Rough figures, taken from calculations and perturbed at random

zinc-blende CdTe, mobile interstitial B [+3]; approximate HSE06; energy barrier for diffusion (excluding formation) (in all three dimensions): 0.93 eV
HfSiO4 (space group I41/amd), Ge migration by the interstitial mechanism, zircon-type, charge 0; approximate r2SCAN (remark: The lowest form's or the saddle's largest moves, in the smaller cell and then in HSE06, add up to over 0.8 Å, so HSE06's value is less sure); migration barrier (along [0 0 1]): 0.45 eV
orthorhombic YF3, Be in interstitial configuration [+2]; approximate HSE06; hopping barrier for long-range diffusion (along [0 1 0]): 0.75 eV
SiO2, interstitial Au atom with charge +1, α-quartz; approximate r2SCAN; migration barrier (along [0 0 1]): 0.23 eV
ZnTe, Ga atom at an interstitial site in charge state +1, zinc-blende; approximate r2SCAN; kinetic barrier to long-range diffusion (in all three dimensions): 1.22 eV
zinc-blende ZnS, interstitial Au in the +1 charge state; approximate HSE06; rate-limiting migration barrier (in all three dimensions): 0.74 eV
ZnSe (space group F-43m), S_Se–V_Se pair, q = +2, zinc-blende; approximate HSE06; migration barrier (in all three dimensions): 1.52 eV
SiC, Bi_Si bound to a nearest-neighbour Si vacancy in charge state -2, 4H, unpaired electrons: 1; approximate HSE06; kinetic barrier to long-range diffusion (within the (0 0 1) plane): 3.27 eV
Sc2O3, 0 state of Pt_i, bixbyite; approximate r2SCAN; kinetic barrier to long-range diffusion (in all three dimensions): 0.48 eV
C (space group Fd-3m), Co migration by the interstitial mechanism, diamond-cubic, charge +1, unpaired electrons: 2; approximate r2SCAN; migration barrier (in all three dimensions): 0.7 eV
BN (space group F-43m), interstitial Au atom with charge +1, zinc-blende; approximate r2SCAN; migration barrier (in all three dimensions): 4.12 eV
CoSi2 (space group Fm-3m), Ge hopping via vacancies, fluorite-type, on Co's site, paired with a vacancy of Co; approximate r2SCAN (remark: In r2SCAN the search met a form with two or more host atoms on other elements' sites, 1.7 eV under the path's top); activation energy for migration (in all three dimensions): 2.98 eV
bulk 2H-WS2, interstitially diffusing Zn carrying total charge 0; approximate HSE06; rate-limiting migration barrier (within the (0 0 1) plane): 1.52 eV
Ga2O3 (space group C2/m), Mo migration by the interstitial mechanism, β-phase, charge +4, unpaired electrons: 2; approximate HSE06 (remark: r2SCAN's barrier changed by +0.31 eV from the smaller supercell to the larger, so it may not be converged in the cell's size; In r2SCAN a form with the displaced host atom further from the guest, or the host further rearranged, lies up to 0.3 eV below the lowest compact form); migration enthalpy (along [0 0 1]): 1.38 eV
In2O3, diffusing P interstitials [+5], bixbyite; approximate r2SCAN (remark: r2SCAN's barrier changed by -0.57 eV from the smaller supercell to the larger, so it may not be converged in the cell's size); hopping barrier for long-range diffusion (in all three dimensions): 2.12 eV
GaAs (space group F-43m), Mo migration by the interstitial mechanism, zinc-blende, charge +2, unpaired electrons: 2; approximate r2SCAN (remark: If the spin changes on the way, to 4 unpaired electrons, the barrier in r2SCAN could be as low as 1.17 eV; If the spin changes on the way, to 4 unpaired electrons, the barrier in HSE06 could be as low as 1.20 eV); migration barrier (in all three dimensions): 1.8 eV
Y2O3 (space group Ia-3), P_int in charge state +5, bixbyite; approximate r2SCAN (remark: r2SCAN's barrier changed by -0.50 eV from the smaller supercell to the larger, so it may not be converged in the cell's size); migration barrier (in all three dimensions): 2.84 eV
Si (space group Fd-3m), Ga migration by the vacancy mechanism, diamond-cubic, on Si's site, paired with a vacancy of Si, charge 0, unpaired electrons: 1; approximate HSE06; rate-limiting migration barrier (in all three dimensions): 1.86 eV
germanium, O_i(0); approximate r2SCAN (remark: At the highest saddle the closed shell isn't the lowest electronic state); long-range migration barrier (in all three dimensions): 2.13 eV
TiO2 (space group I41/amd), gallium migration by the interstitial mechanism, anatase, charge +3; approximate r2SCAN; hopping barrier for long-range diffusion (in all three dimensions): 1.29 eV
polar orthorhombic HfO2, interstitial H with charge -1; approximate HSE06; diffusion barrier (along [1 0 0]): 0.83 eV
NiSi, interstitial He atoms, orthorhombic; approximate r2SCAN; migration barrier (along [0 1 0]): 1.09 eV
Si2N2O (space group Cmc21), Au interstitial in the -1 charge state, orthorhombic; approximate r2SCAN; activation energy for migration (along [0 0 1]): 0.79 eV
rutile GeO2, Fe in interstitial configuration, q = +2; approximate r2SCAN (remark: At the highest saddle the closed shell isn't the lowest electronic state; If the spin changes on the way, to 4 unpaired electrons, the barrier in r2SCAN could be as low as 0.62 eV; If the spin changes on the way, to 2 unpaired electrons, the barrier in r2SCAN in the smaller cell could be as low as 1.18 eV); activation energy for migration (along [0 0 1]): 2.51 eV